These calculated values have been blurred a little, so none is exact

Calculations on a vacancy on the Ga sublattice and the Sn-on-Ga substitution side by side in zinc-blende GaAs [F-43m] with approximate HSE06 (remark: Sn_Ga–v_Ga can rearrange into a lower defect) yield a position of the -1/-2 level above the VBM of 0.15 eV.